Estimates for ideal, clean interfaces

orthorhombic PtSi(101) with a hexagonal Ti$_2$GaC(10$\bar{1}$0) overlayer by estimated r²SCAN+rVV10 -> work of separation 2.1 J/m2
cubic TaIr$_3$(111) with a TaN(10$\bar{1}$0) [P$\bar{6}$m2] overlayer by estimated r²SCAN+rVV10 -> work of separation 2.6 J/m2
tetragonal Bi$_2$O$_2$Te(103) with a L12 Ni$_3$Si(110) overlayer by estimated r²SCAN+rVV10 (remark: this method failed a lab check: work of separation) -> work of separation 2.1 J/m2
cubic Y$_2$Ti$_2$O$_7$(100) with a cubic YZn(100) overlayer by estimated r²SCAN+rVV10 (remark: this method failed a lab check: work of separation) -> work of separation 2.1 J/m2
C40 NbGe$_2$(10$\bar{1}$0) with a cubic ScSb(100) overlayer by estimated r²SCAN+rVV10 -> work of separation 1.5 J/m2
cubic GaSb(111)A with a hexagonal CdSe(0001)A overlayer by estimated r²SCAN+rVV10 -> work of separation 0.9 J/m2
tetragonal CuInS$_2$(110) with a tetragonal Bi$_2$O$_2$Se(103) overlayer by estimated r²SCAN+rVV10 -> work of separation 0.6 J/m2
orthorhombic Sr$_3$Sn$_2$O$_7$(100) with an orthorhombic BeSiN$_2$(100) overlayer by estimated r²SCAN+rVV10 -> work of separation 1.6 J/m2
rhombohedral InF$_3$(10$\bar{1}$4) with a L12 VRh$_3$(110) overlayer by estimated r²SCAN+rVV10 (remark: this method failed a lab check: work of separation) -> work of separation 2.3 J/m2
cubic Cu$_3$TaS$_4$(100) with a kesterite Cu$_2$ZnSnS$_4$(001) overlayer by estimated r²SCAN+rVV10 -> work of separation 1.2 J/m2
rock-salt LiF(100) with a monoclinic Ni$_3$Sn$_4$(001) overlayer by estimated r²SCAN+rVV10 (remark: this method failed a lab check: work of separation) -> work of separation 0.3 J/m2
cubic GaAs(110) with a B20 PdGa(110) overlayer by estimated r²SCAN+rVV10 (remark: this method failed a lab check: work of separation) -> work of separation 1.5 J/m2
tetragonal Co$_2$B(110) with a rock-salt TbTe(100) overlayer by estimated r²SCAN+rVV10 -> work of separation 2.5 J/m2
tetragonal TaAs(001) with a monoclinic TaSe$_3$(001) overlayer by estimated r²SCAN+rVV10 -> work of separation 2.7 J/m2
Fd-3m LaNi2(110) on Pnma Sb2Se3(100) by estimated r²SCAN+rVV10 (remark: this method failed a lab check: work of separation) -> work of separation 2.1 J/m2
rhombohedral RbLaSe$_2$(10$\bar{1}$4) with a tetragonal PbClF(001) overlayer by estimated r²SCAN+rVV10 -> work of separation 0.4 J/m2
Im-3m W(110) on P21/c Sr2B2O5(101) by estimated r²SCAN+rVV10 (remark: this method failed a lab check: work of separation) -> work of separation 0.4 J/m2
orthorhombic Ge$_2$ON$_2$(110) with an α2-Ti$_3$Al(0001) overlayer by estimated r²SCAN+rVV10 (remark: this method failed a lab check: work of separation) -> work of separation 3.2 J/m2
rhombohedral Ni$_3$Se$_2$(10$\bar{1}$1) with an AlB2-type YbSi$_2$(10$\bar{1}$1) overlayer by estimated r²SCAN+rVV10 -> work of separation 1.3 J/m2
orthorhombic Ca$_2$Si(011) with a monoclinic Nb$_2$O$_5$(111) overlayer by estimated r²SCAN+rVV10 -> work of separation 1.8 J/m2
orthorhombic TiSi(001) with a fcc Ac(111) overlayer by estimated r²SCAN+rVV10 -> work of separation 2.1 J/m2
cubic KMgF$_3$(110) with a trigonal MgBe$_2$N$_2$(10$\bar{1}$1) overlayer by estimated r²SCAN+rVV10 -> work of separation 0.6 J/m2
monoclinic CuAl(11$\bar{2}$) with a bcc W(110) overlayer by estimated r²SCAN+rVV10 -> work of separation 4.2 J/m2
cubic TiPtGe(110) with a cubic RbI(110) overlayer by estimated r²SCAN+rVV10 -> work of separation 0.7 J/m2